ML-r2SCAN+U predicts that Sr$_4$NiO$_5$ (space group No. 63) (at 300 K) has a lattice thermal conductivity κ$_{pure}$ of isotopically pure material of 5.1 W m⁻¹ K⁻¹.

ML-DFT (r2SCAN) predicts that CsNaRe2O8 (space group P-3m1) (at 300 K) has a lattice thermal conductivity κ$_{pure}$ of isotopically pure material of 0.72 W m⁻¹ K⁻¹.

ML-r2SCAN+rVV10 predicts that Pt$_4$OS$_3$ (space group No. 115) has a mean κ$_{lat}$ at 300 K with no phonon–isotope scattering (r2SCAN phonon BTE) of 49 W m⁻¹ K⁻¹.

ML-r2SCAN+U gives K$_6$Be$_8$O$_{11}$ (space group No. 142) (at 300 K) a lattice thermal conductivity κ$_{pure}$ of isotopically pure material of 1.67 W m⁻¹ K⁻¹.